Machine-learning estimates, not calculations

estimated r²SCAN+rVV10 run on F-43m ScNiBi(110) on Pnma GaO2H(100) finished: work of separation = 0.66 J/m²
estimated r²SCAN+rVV10 run on film of Sr (001) on MgF2 (100) (remark: this method failed a lab check: a work of adhesion's change between two substrates) finished: work of separation = 0.41 J/m²